Hf5Ta3GaN7 [Pbcm]; ML-r²SCAN+rVV10; total magnetic moment per atom: 0.000 μB/atom